Approximate values from a learned model for possibly hypothetical materials (not simulated directly).

With ML-r²SCAN+rVV10 with HSE06 band edges, we obtain for Fd-3m Ge(100) on P-4m2 Si3Ge(110) [diamond structure (100)] a ΔE_v (Ge relative to Si3Ge) of 0.49 eV. Calculations on tetragonal AgAlS2 (101) covered by tetragonal LaCuOSe (101) with ML-r²SCAN+rVV10 with HSE06 band edges yield a ΔE_v (LaCuOSe relative to AgAlS2) of 1.20 eV. With ML-r²SCAN+rVV10 with HSE06 band edges, we obtain for cuprite Cu2O (111) covered by rhombohedral NaTmS2 (0001) (remark: 4f levels left out) a ΔE_v (NaTmS2 relative to Cu2O) of -0.14 eV. With ML-r²SCAN+rVV10 with HSE06 band edges, we obtain for P63mc AlN(10-10) on R-3m Sr3P2O8(01-12) a ΔE_v (AlN relative to Sr3P2O8) of 1.76 eV. With ML-r²SCAN+rVV10 with HSE06 band edges, we obtain for tetragonal MgAs4 (100) covered by β-PbF2 (111) a ΔE_v (PbF2 relative to MgAs4) of -3.09 eV. With ML-r²SCAN+rVV10 with HSE06 band edges, we obtain for I-42d ZnSnSb2(110) on Fm-3m CaF2(110) a ΔE_v (ZnSnSb2 relative to CaF2) of 5.72 eV. Calculations on cubic AlP (100) covered by orthorhombic MoO3 (100) with ML-r²SCAN+rVV10 with HSE06 band edges yield a ΔE_v (MoO3 relative to AlP) of -2.09 eV. Calculations on rhombohedral SmSI (0001) covered by rhombohedral RbSmO2 (10-14) with ML-r²SCAN+rVV10 with HSE06 band edges (remark: 4f levels left out) yield a ΔE_v (RbSmO2 relative to SmSI) of 1.54 eV. With ML-r²SCAN+rVV10 with HSE06 band edges, we obtain for zinc-blende AlSb (110) covered by rock-salt KF (100), coincidence cell 2 a ΔE_v (KF relative to AlSb) of -4.91 eV. With ML-r²SCAN+rVV10 with HSE06 band edges, we obtain for X1-La2SiO5 (10-1) covered by trigonal Li2CeN2 (0001) a ΔE_v (Li2CeN2 relative to La2SiO5) of 2.79 eV. Calculations on cubic InP (100) covered by orthorhombic SrCaGe (100) with ML-r²SCAN+rVV10 with HSE06 band edges yield a ΔE_v (SrCaGe relative to InP) of 0.68 eV. Calculations on orthorhombic Bi2S3 (100) covered by cubic SiC2N4 (110) with ML-r²SCAN+rVV10 with HSE06 band edges yield a ΔE_v (SiC2N4 relative to Bi2S3) of -1.02 eV. With ML-r²SCAN+rVV10 with HSE06 band edges, we obtain for cubic GaSb (111)A covered by hexagonal PrBr3 (10-10) (remark: 4f levels left out) a ΔE_v (PrBr3 relative to GaSb) of -3.22 eV. Calculations on M-LiTa3O8 (110) covered by cubic Ge (111) with ML-r²SCAN+rVV10 with HSE06 band edges yield a ΔE_v (Ge relative to LiTa3O8) of 4.31 eV. With ML-r²SCAN+rVV10 with HSE06 band edges, we obtain for Fd-3m Y2Ti2O7(100) on R-3m RbTbSe2(10-14) (remark: 4f levels left out) a ΔE_v (Y2Ti2O7 relative to RbTbSe2) of -2.34 eV. Calculations on half-Heusler HoNiSb (110) covered by cubic Cu3TaS4 (110) with ML-r²SCAN+rVV10 with HSE06 band edges (remark: 4f levels left out) yield a ΔE_v (Cu3TaS4 relative to HoNiSb) of -1.59 eV. With ML-r²SCAN+rVV10 with HSE06 band edges, we obtain for hexagonal ZnO (11-20) covered by cubic AlAs (110) a ΔE_v (AlAs relative to ZnO) of 1.89 eV. Calculations on orthorhombic BaCO3 (001) covered by rhombohedral MoS2 (0001) with ML-r²SCAN+rVV10 with HSE06 band edges yield a ΔE_v (MoS2 relative to BaCO3) of 0.19 eV. Calculations on orthorhombic CsPbBr3 (010) covered by orthorhombic SrHfO3 (010) with ML-r²SCAN+rVV10 with HSE06 band edges yield a ΔE_v (SrHfO3 relative to CsPbBr3) of -2.53 eV. With ML-r²SCAN+rVV10 with HSE06 band edges, we obtain for tetragonal TeO2 (110) covered by tetragonal CuAlS2 (101) a ΔE_v (CuAlS2 relative to TeO2) of 1.39 eV. Calculations on Fm-3m Na2Te(110) on P-4m2 InGaSb2(100) [zincblende (110)], fit 2 with ML-r²SCAN+rVV10 with HSE06 band edges yield a ΔE_v (Na2Te relative to InGaSb2) of -1.73 eV. Calculations on hexagonal Al5C3N (0001) covered by perovskite SrBiO3 (011) with ML-r²SCAN+rVV10 with HSE06 band edges yield a ΔE_v (SrBiO3 relative to Al5C3N) of -0.15 eV. With ML-r²SCAN+rVV10 with HSE06 band edges, we obtain for tetragonal HfO2 (001) covered by cubic Xe (100) a ΔE_v (Xe relative to HfO2) of 0.81 eV. Calculations on tetragonal SnO (001) covered by cubic Ge (110) with ML-r²SCAN+rVV10 with HSE06 band edges yield a ΔE_v (Ge relative to SnO) of 0.32 eV. With ML-r²SCAN+rVV10 with HSE06 band edges, we obtain for monoclinic SrGeO3 (10-1) covered by orthorhombic BiVO4 (010) a ΔE_v (BiVO4 relative to SrGeO3) of 0.41 eV. Calculations on kesterite Cu2ZnSnS4 (100) covered by β-PbF2 (111), coincidence cell 2 with ML-r²SCAN+rVV10 with HSE06 band edges yield a ΔE_v (PbF2 relative to Cu2ZnSnS4) of -1.70 eV. With ML-r²SCAN+rVV10 with HSE06 band edges, we obtain for cubic GaAs (110) covered by h-YInO3 (10-10), coincidence cell 2 a ΔE_v (YInO3 relative to GaAs) of -2.59 eV. Calculations on orthorhombic BaTiO3 (100) covered by cubic KBr (100) with ML-r²SCAN+rVV10 with HSE06 band edges yield a ΔE_v (KBr relative to BaTiO3) of 0.74 eV. Calculations on cubic SrS (100) covered by scheelite CaWO4 (001) with ML-r²SCAN+rVV10 with HSE06 band edges yield a ΔE_v (CaWO4 relative to SrS) of -2.93 eV. With ML-r²SCAN+rVV10 with HSE06 band edges, we obtain for tetragonal Sr2TiO4 (001) covered by tetragonal InGaP2 (001) [zincblende (100)], coincidence cell 2 a ΔE_v (InGaP2 relative to Sr2TiO4) of 2.58 eV. With ML-r²SCAN+rVV10 with HSE06 band edges, we obtain for cation-ordered rock-salt Li3NbO4 (110) covered by cubic BaZrO3 (100) a ΔE_v (BaZrO3 relative to Li3NbO4) of 0.71 eV. With ML-r²SCAN+rVV10 with HSE06 band edges, we obtain for tetragonal HfO2 (001) covered by rhombohedral AlF3 (01-12) a ΔE_v (AlF3 relative to HfO2) of -2.92 eV.